Properties predicted by machine learning for real and hypothetical materials (not first-principles results)

Calculations on Be7FeGa8Si8N24 (P1) with ML-DFT-r2SCAN yield an energy of cohesion of 5.32 eV atom⁻¹.
With ML-DFT-r2SCAN, we obtain for MgTa2Nb2ZnSn2O16 (P21/c) an energy of cohesion of 6.11 eV atom⁻¹.
With ML-DFT-r2SCAN, we obtain for Sr3VCu6Ni3O17 (P-1, no. 2) an energy of cohesion of 4.71 eV atom⁻¹.
Calculations on Al2TeS5 (P1) with ML-r2SCAN+rVV10 yield an energy of cohesion of 3.88 eV atom⁻¹.
Calculations on Cu2BeSbS4 (Pnnn, no. 48) with ML-DFT-r2SCAN yield an energy of cohesion of 3.74 eV atom⁻¹.
With ML-r2SCAN+rVV10, we obtain for TlCTe2 (P21/c, no. 14) an energy of cohesion of 3.69 eV atom⁻¹.
Calculations on ScZrTi2N4 (P2/m) with ML-DFT-r2SCAN yield an energy of cohesion of 6.76 eV atom⁻¹.
Calculations on Si5Ag12Pd15 (P-3m1, no. 164) with ML-DFT-r2SCAN yield an energy of cohesion of 4.00 eV atom⁻¹.
Calculations on Ge15WS48 (P1) with ML-r2SCAN+rVV10 yield an energy of cohesion of 3.63 eV atom⁻¹.
Calculations on MgCu2Ge2Te5S (C2/m, no. 12) with ML-r2SCAN+rVV10 yield an energy of cohesion of 3.35 eV atom⁻¹.
With ML-DFT-r2SCAN, we obtain for ThAs2 (Pnnm, no. 58) an energy of cohesion of 5.09 eV atom⁻¹.
Calculations on SrLa3Gd3YO4 (C2/m, no. 12) with ML-r2SCAN+rVV10 yield an energy of cohesion of 5.74 eV atom⁻¹.
With ML-DFT-r2SCAN, we obtain for HfPtAu (I4mm) an energy of cohesion of 6.12 eV atom⁻¹.
Calculations on InSi7 (Pbam) with ML-DFT-r2SCAN yield an energy of cohesion of 4.29 eV atom⁻¹.
Calculations on Pr2H2Pd3SeS9 (P-62m) with ML-DFT-r2SCAN yield an energy of cohesion of 4.04 eV atom⁻¹.
Calculations on MgCoGePt (P21/c, no. 14) with ML-DFT-r2SCAN yield an energy of cohesion of 4.40 eV atom⁻¹.
Calculations on MnAs2 (P2/m) with ML-r2SCAN+rVV10 yield an energy of cohesion of 3.40 eV atom⁻¹.
Calculations on CdSe3O7 (R3, no. 146) with ML-DFT-r2SCAN yield an energy of cohesion of 3.48 eV atom⁻¹.
With ML-DFT-r2SCAN, we obtain for Ba3Pt2 (R-3, no. 148) an energy of cohesion of 4.23 eV atom⁻¹.
With ML-r2SCAN+rVV10, we obtain for Hg2Mn2AuVY6 (P63/mmc, no. 194) an energy of cohesion of 3.98 eV atom⁻¹.
With ML-DFT-r2SCAN, we obtain for Al10Zn5Si6Ge3 (Pm, no. 6) an energy of cohesion of 3.42 eV atom⁻¹.
Calculations on Ta2ClS (P-3m1) with ML-DFT-r2SCAN yield an energy of cohesion of 6.10 eV atom⁻¹.
Calculations on Li3Tl3Rh2F12 (Fm-3m) with ML-r2SCAN+rVV10 yield an energy of cohesion of 3.97 eV atom⁻¹.
With ML-DFT-r2SCAN, we obtain for LaRhCuP2 (I-4m2, no. 119) an energy of cohesion of 5.02 eV atom⁻¹.
Calculations on Ti2Cr2MoW3 (Im-3m) with ML-DFT-r2SCAN yield an energy of cohesion of 5.71 eV atom⁻¹.
Calculations on Y5Ni2Sn (I4/mcm, no. 140) with ML-DFT-r2SCAN yield an energy of cohesion of 4.60 eV atom⁻¹.
With ML-r2SCAN+rVV10, we obtain for AlTi2Rh2 (I4/mmm) an energy of cohesion of 5.83 eV atom⁻¹.
With ML-DFT-r2SCAN, we obtain for MgSc4Al6O16 (C2/m, no. 12) an energy of cohesion of 6.60 eV atom⁻¹.
With ML-DFT-r2SCAN, we obtain for La3CrWO6S3 (P63/m, no. 176) an energy of cohesion of 6.33 eV atom⁻¹.
Calculations on Mn3Al6BC2 (P-3m1, no. 164) with ML-DFT-r2SCAN yield an energy of cohesion of 4.55 eV atom⁻¹.
With ML-DFT-r2SCAN, we obtain for CuSiRuO6 (R3m, no. 160) an energy of cohesion of 4.98 eV atom⁻¹.
Calculations on Zr2BaAl3 (R-3m, no. 166) with ML-DFT-r2SCAN yield an energy of cohesion of 4.34 eV atom⁻¹.